* HfTiNi4Ga2(10-10) slab (space group No. 187): ML-r2SCAN meta-GGA work function Φ 4.50 eV
* Cr2AlC (0001) [P63/mmc]/CaPtF6 (11-20) [R-3] interface: ML-r2SCAN+rVV10 (remark: this method failed a lab check) work of separation per unit area 4.23 J/m2